Estimates, from a fitted model

Columns: ML-estimated bulk modulus [GPa]; ML-estimated Debye temperature θ_D [K]; ML-estimated highest phonon frequency [cm⁻¹]
Nb2S, 164 368 384
NiZnAsCl, 52 220 310
CoSe0.3S1.47, 99 430 401
Cd3S2Cl2, 42.3 196 323
Sr3Ga2As4, 48.0 259 253
NaGeIr3, 170 252 309
Zr0.96Hf0.04Ru, 189 384 211
Cu2GeBi4O10, 74 280 749
Cr4Sb2O9, 123 469 747
Tl2Fe3Te4, 25.7 143 238
P0.02Ru0.98Br3, 17.0 146 313
Zr5Si4, 140 455 422
Eu3C2, 41.2 196 529
VGe2, 135 492 288
Nb0.22Au0.78, 172 185 176
HgFe2Se4, 33.7 177 275